crystal; space group; functional; energy of formation [eV/atom]
Al2 Fe3 Ge3 N4 Re6; P4/mmm; ML-r2SCAN meta-GGA; -0.2